{"formula": "a-In0.62Sn0.19Ga0.19O1.595", "xc": "ML-r2SCAN+rVV10", "remark": "a learned potential made the glass", "Young's modulus (Y) [GPa]": 114}
{"formula": "a-SnO2-Ga2O3-In2O3-SiO2 (18.7 mol% Ga2O3, 18.7 mol% SiO2 and 14.7 mol% In2O3, balance SnO2)", "xc": "ML-r2SCAN+rVV10", "remark": "a learned potential made the glass", "Young's modulus (Y) [GPa]": 111}
{"formula": "amorphous In82Sn11Al7 oxide", "xc": "ML-r2SCAN+rVV10", "remark": "a learned potential made the glass", "Young's modulus (Y) [GPa]": 112}
{"formula": "amorphous Sb30As10Se60", "xc": "ML-r2SCAN+rVV10", "remark": "a learned potential made the glass", "Young's modulus (Y) [GPa]": 18}
{"formula": "Co73P16Ta11 metallic glass", "xc": "ML-r2SCAN", "remark": "a learned potential made the glass; the modulus is about 15% above a fully relaxed glass's", "Young's modulus (Y) [GPa]": 173}
{"formula": "a-SnO2-HfO2-In2O3 (35.1 mol% HfO2 and 6.4 mol% In2O3, balance SnO2)", "xc": "ML-r2SCAN+rVV10", "remark": "a learned potential made the glass", "Young's modulus (Y) [GPa]": 132}
{"formula": "amorphous Nb2O5-doped ZrO2 (14.9 mol% Nb2O5)", "xc": "ML-r2SCAN+rVV10", "remark": "a learned potential made the glass", "Young's modulus (Y) [GPa]": 124}
{"formula": "amorphous Si71Ba29 oxynitride with 50% N", "xc": "ML-r2SCAN+rVV10", "remark": "a learned potential made the glass", "Young's modulus (Y) [GPa]": 89}
{"formula": "a-Ge41Se21Te38", "xc": "ML-r2SCAN+rVV10", "remark": "a learned potential made the glass", "Young's modulus (Y) [GPa]": 24}
{"formula": "a-Ta2O5-Al2O3-HfO2 (27.3 mol% Ta2O5 and 24.2 mol% Al2O3, balance HfO2)", "xc": "ML-r2SCAN+rVV10", "remark": "a learned potential made the glass", "Young's modulus (Y) [GPa]": 124}
{"formula": "a-Ge26Sb32Se27Si15", "xc": "ML-r2SCAN+rVV10", "remark": "a learned potential made the glass", "Young's modulus (Y) [GPa]": 35}
{"formula": "a-B0.71Si0.17H0.12 (3.136 g/cc)", "xc": "ML-r2SCAN+rVV10", "remark": "a learned potential made the glass", "Young's modulus (Y) [GPa]": 422}